# A fitted model's guesses for known or invented materials (not first-principles results)

With ML-r2SCAN+rVV10 with HSE06 band edges, we obtain for interstitial Fe (Feᵢ) in defect chalcopyrite zinc aluminum telluride (Δμ at the growth limit of lowest defect ΔHf) (remark: further charges may be stable) an E_form (EF at midgap) of 1.85 eV.